Estimates, from a fitted model

# ML-estimated lattice thermal conductivity [W/(m K)]; ML-estimated melting point [K]; ML-estimated atomic volume [Å³]; ML-estimated maximum zone-centre phonon frequency [THz]
Nb0.68CoSbMo0.17 = 3.54 1600 17.5 8.76
Si0.05Ge1.878Sb1.82Te4.64Pb0.613 = 0.53 790 30 6.08
Sr2Ag6P5 = 1.39 1200 19.9 9.35
YbAgTe2 = 0.80 1300 28 4.20
Si2Sb2P4Se6S9 = 1.06 730 26 19.5
InOs4Sb12 = 1.86 1300 23 6.81
GeBi3AsS7 = 0.65 930 24 11.4
SrMg2P2 = 6.4 1800 23 9.52
AgLaGeS4 = 0.90 1300 23 12.1
RuIn2.89Zn0.11 = 1.64 1200 22 7.19
Mn2BiAs2 = 2.69 1000 20 7.12
CeNi0.64Fe0.16Bi2 = 1.22 1300 26 5.60
TlBiS3 = 0.81 840 26 10.2
LiMg2Bi2 = 2.23 900 27 7.44
BaNi2Te2 = 1.79 1400 24 6.28
YRuSb = 4.54 1900 21 6.83
CeTi4In8 = 3.01 1400 22 7.07
HgAlSbTe = 1.41 980 31 9.63
GeTeS = 2.15 810 28 11.5
FeSiPd = 3.93 1300 13.1 11.4
Ti5Fe0.41Sb2.59 = 4.42 1900 18.3 9.54
RhGe0.51Sb2Se0.49 = 3.43 1200 22 7.54
Cu0.94Ag0.06InTe2 = 3.37 1000 30 5.41
Nb0.81Ni0.95Co0.05Sb = 3.49 1500 17.9 8.15
cubic ZrNiBi (F-43m) = 4.57 1600 19.6 6.56
ZnGeTe3 = 1.35 880 30 8.11
ZrRhSi = 9.2 2300 15.9 11.9
Ce0.91Bi0.09Co1.83As2 = 4.59 1500 16.9 8.75
Mo0.99W0.01N0.98 = 11.4 2200 10.0 17.0
CuIn0.15Al0.85Te2 = 4.37 1200 27 9.70
YCuSb2 = 2.53 1400 22 5.49
Mg5In2Sb6 = 1.59 910 29 7.43